Estimates for ideal, clean interfaces

When P63/mmc Mo2GaC(10-10) on I4/mcm Ta2Si(211) is calculated with estimated r2SCAN+rVV10, the separation work is 2.98 J/m2.
When FeB(001)/LaRh2(110) is calculated with estimated r2SCAN+rVV10, the separation work is 3.24 J/m2.
We ran estimated r2SCAN+rVV10 on PtSb(10-10)/WB(001) and found that its separation work is 1.74 J/m2.
We ran estimated r2SCAN+rVV10 on P6/mmm HfB2(11-20) on R-3m Pt3Te4(0001) and found that its separation work is 1.55 J/m2.
We ran estimated r2SCAN+rVV10 on Be(0001)/Pd3P2S8(0001) (remark: this method failed a lab check: work of separation) and found that its separation work is 0.95 J/m2.
We ran estimated r2SCAN+rVV10 on AlB2-type YSi2(11-20)/LaOF(101) (remark: this method failed a lab check: work of separation) and found that its separation work is 1.31 J/m2.
When CoSn(0001)/Ni3P(110) is calculated with estimated r2SCAN+rVV10, the separation work is 3.09 J/m2.
We ran estimated r2SCAN+rVV10 on hexagonal Co(10-10)/AuZn(100) and found that its separation work is 3.15 J/m2.
We ran estimated r2SCAN+rVV10 on InGaO3(0001)/CsAgO(101) and found that its separation work is 1.26 J/m2.
When I4/mmm Mn2Au(110) on Fm-3m PbF2(111) is calculated with estimated r2SCAN+rVV10 (remark: this method failed a lab check: work of separation), the separation work is 0.87 J/m2.
We ran estimated r2SCAN+rVV10 on HfB2(11-20)/Y2BiO2(001) and found that its separation work is 2.71 J/m2.
We ran estimated r2SCAN+rVV10 on NiS(11-20)/PbS(100) (remark: this method failed a lab check: work of separation) and found that its separation work is 0.53 J/m2.
When WSi2(001)/Mo(110) is calculated with estimated r2SCAN+rVV10, the separation work is 4.76 J/m2.
When AuSn(0001)/Pd3Sn(111) is calculated with estimated r2SCAN+rVV10, the separation work is 2.19 J/m2.
When Zr2Ni(211)/Fe(111) is calculated with estimated r2SCAN+rVV10, the separation work is 4.7 J/m2.
When NbIr(110)/ZnAs2(100) is calculated with estimated r2SCAN+rVV10 (remark: this method failed a lab check: work of separation), the separation work is 2.43 J/m2.
We ran estimated r2SCAN+rVV10 on FePd(101)/KAgO(110) (remark: this method failed a lab check: work of separation) and found that its separation work is 0.79 J/m2.
When Ta2C(0001)/Ta3B2(100) is calculated with estimated r2SCAN+rVV10, the separation work is 5.35 J/m2.
We ran estimated r2SCAN+rVV10 on HfB2(11-20)/LiPd(0001) and found that its separation work is 3.82 J/m2.
We ran estimated r2SCAN+rVV10 on Fd-3m ZnGa2O4(110) on Pm-3m SrZrO3(110) and found that its separation work is 2.85 J/m2.
We ran estimated r2SCAN+rVV10 on Nb2Se(001)/TaAs(001) and found that its separation work is 3.02 J/m2.
When Cmcm CaAg(010) on P4/mcc NbTe4(100) is calculated with estimated r2SCAN+rVV10, the separation work is 1.43 J/m2.
We ran estimated r2SCAN+rVV10 on InN(10-10)/FeAs2(001) and found that its separation work is 1.86 J/m2.
We ran estimated r2SCAN+rVV10 on CuS2(100)/ZrTe3(001) and found that its separation work is 0.31 J/m2.
When TaS2(0001)/MoSi2(101) is calculated with estimated r2SCAN+rVV10, the separation work is 1.27 J/m2.
When Co(0001) bonded to TiB(101) is calculated with estimated r2SCAN+rVV10 (remark: this method has passed no lab check, and failed one on pairs that react), the ideal work of separation (W_sep) is 3.85 J/m2.
We ran estimated r2SCAN+rVV10 on InP(110)/NaInSe2(11-20) and found that its separation work is 0.95 J/m2.
When HoRh(110)/BiFeO3(11-20) is calculated with estimated r2SCAN+rVV10 (remark: this method failed a lab check: work of separation), the separation work is 3.25 J/m2.
When BiFeO3(11-20)/RuSb2(110) is calculated with estimated r2SCAN+rVV10, the separation work is 0.92 J/m2.
When bcc W(110)/CaSc2O4(100) is calculated with estimated r2SCAN+rVV10 (remark: this method failed a lab check: work of separation), the separation work is 0.93 J/m2.
When ScB12(110)/YNiSb(110) is calculated with estimated r2SCAN+rVV10 (remark: this method failed a lab check: work of separation), the separation work is 2.69 J/m2.
When LaRu2(110)/CaZrO3(100) is calculated with estimated r2SCAN+rVV10 (remark: this method failed a lab check: work of separation), the separation work is 1.96 J/m2.